Rough figures, taken from calculations and perturbed at random.

Next is substitutional Ti on the Hf site paired with substitutional Sr on the Hf site in HfO2 (Pca2_1, No. 29) (remark: the host may rearrange around Sr_Hf–Ti_Hf(+2); the host may rearrange around Sr_Hf–Ti_Hf(+1)), where approximate PBE0 puts the (+/2+) level relative to the valence band maximum at about 1.05 eV.
Evaluating the rigid work of separation for Ti3Ir on amorphous SiO2 (remark: a learned potential made the glass) with approximate r²SCAN gives 2.9 J/m².
The change in the band discontinuities ΔEv and ΔEc (InAs minus GaSb) obtained with approximate r²SCAN for N incorporated on the Sb sublattice at the InAs-on-GaSb(001) interface (1.33×10¹⁴ per cm²) is about 0.1 eV.
Going by approximate HSE06 with spin–orbit coupling, the conduction band step from Si0.875Ge0.125 to Si0.90625Sn0.09375 for the Si1−xGex (x = 0.125)–Si1−xSnx (x = 0.09375) heterointerface, strained to Ge (110) should be about 0.3 eV.
If approximate r2SCAN+rVV10 with HSE06 band edges is used for Cr2O3(0001) on t-HfO2(001), the resulting valence band step from HfO2 to Cr2O3 is about 2.5 eV.
[approximate r²SCAN] The upper limit of the migration energy for three-dimensional diffusion for Ga hopping between interstitial positions in Al2O3 (C2/m, No. 12, θ-phase, q = +1) is 2.38 eV.
In approximate r2SCAN (VASP, relaxed), the change in electron Schottky barrier height associated with the antimony dopant replacing germanium at site 3 of atomic plane 4 (coordinated by 2 Ge and 2 Si) at the interface between Si0.5Ge0.5 and amorphous Ti0.50(Si,Ge)0.50, sample 22 is about -0.6 eV.
